ML-r2SCAN gives a neutral O vacancy in BaSrMgNbO6 in F-43m (O-rich) an E_f of -0.2 eV.
ML-r2SCAN gives a neutral N monovacancy (VN) in Hf6N5F in C2/m (N-rich) an E_f of 3.2 eV.
ML-r2SCAN predicts that a neutral Ga monovacancy (VGa) in GaIr3 intermetallic in Pm-3m (Ga-rich) has an E_f of 2.2 eV.
ML-r2SCAN predicts that a neutral Mg monovacancy (VMg) in TaSeMgSn2 in Pmmn (Mg-rich) has an E_f of 1.2 eV.
ML-r2SCAN predicts that a neutral Ir monovacancy (VIr) in Ir3Ga5 intermetallic in P-4n2 (Ir-rich) has an E_f of 1.6 eV.
ML-r2SCAN gives a neutral Mg monovacancy (VMg) in MgMo4Te4Se4 in F-43m (Mg-rich) an E_f of 2.8 eV.
ML-r2SCAN gives a neutral Sb monovacancy (VSb) in calcium gadolinium aluminum antimonide (CaGd3Al4Sb8) in I4/mmm (Sb-rich) an E_f of 1.3 eV.
ML-r2SCAN gives a neutral O vacancy in Mg6MoO8 in Fm-3m (O-rich) an E_f of 5.9 eV.
ML-r2SCAN gives a neutral Ge monovacancy (VGe) in Ag2MgGeS4 in I-4 (Ge-rich) an E_f of 4.4 eV.
ML-r2SCAN gives a neutral La monovacancy (VLa) in LaCu4Zr2 intermetallic in Pm (La-rich) an E_f of 2.7 eV.
ML-r2SCAN gives a neutral C vacancy in Y4Ti2V2P3C3 in R-3m (C-rich) an E_f of 2.1 eV.
ML-r2SCAN+rVV10 predicts that a neutral O vacancy in Y5Ir2O12 in P3 (O-rich) has an E_f of 3.2 eV.